Estimated by a model fitted to DFT

According to ML-predicted r2SCAN+rVV10, molybdenum dioxide (101) (P4₂/mnm) on top of lanthanum oxide (0001) (P3̄m1) (remark: this method failed a lab check: work of separation) has a work of separation of 1.74 J/m².
According to ML-predicted r2SCAN+rVV10, Fm-3m AcH2(111) on P63/mcm Zr5Al3C(0001) has a work of separation of 1.81 J/m².
According to ML-predicted r2SCAN+rVV10, germanium(111) (Fd3̄m) on top of yttrium disilicate (110) (C2/m) has a work of separation of 0.81 J/m².
At the ML-predicted r2SCAN+rVV10 level, PbBi₂S₄(001) (Pnma) on top of cesium chloride (100) (Pm3̄m) shows a work of separation of 0.34 J/m².